Y2MgMoO6 [Pca21] | ML-r²SCAN+U | shear modulus μ 72 GPa